Machine-learning estimates, not calculations

According to ML-r²SCAN+rVV10, hexagonal ZrTe(10-11) deposited on orthorhombic Ag2BaSnS4(100) (remark: this method failed a lab check: work of separation) has a work of separation W_sep of 1.63 J/m².
At the ML-r²SCAN+rVV10 level, F-43m InP(110) on P-3m1 Ba3MgNb2O9(11-20) shows a work of separation W_sep of 1.03 J/m².
At the ML-r²SCAN+rVV10 level, tetragonal Zr3Si(110) deposited on tetragonal Pd4S(100) shows a work of separation W_sep of 4.77 J/m².
At the ML-r²SCAN+rVV10 level, tetragonal CoPt(101) deposited on trigonal Co2AlSi2(11-20) shows a work of separation W_sep of 3.7 J/m².